Estimated by a model fitted to DFT

We ran ML-predicted r2SCAN+rVV10 on a Nb4N5(100)/La4O4Se3(100) stack (remark: this method failed a lab check: work of separation) and found that its work of separation is 1.16 J/m².